Machine-learning estimates for real and hypothetical materials:

At the ML-r²SCAN with HSE06 band edges level, P substituting for As (P_As) in BeAs2 (space group C2/c, No. 15) (under the most favorable growth conditions for the defect) (remark: further charges may be stable) shows a ΔEf(q = 0) with the Fermi energy at the VBM of 0.1 eV.
According to ML-r²SCAN with HSE06 band edges, Fe on Tl's site in Li7Tl7Ge7S15 (space group R-3m) (in the growth that favours it most) (remark: further charges may be stable) has a ΔEf(q = 0) with the Fermi energy at the VBM of 1.4 eV.
At the ML-r²SCAN with HSE06 band edges level, I on Se's site in RhSbSe (space group P213) (in the growth that favours it most) (remark: further charges may be stable) shows a ΔEf(q = 0) with the Fermi energy at the VBM of 2.0 eV.
At the ML-r²SCAN+rVV10 with HSE06 band edges level, F on Te's site in AgAlTeSe (space group I212121) (in the growth that favours it most) (remark: further charges may be stable) shows a ΔEf(q = 0) with the Fermi energy at the VBM of 2.6 eV.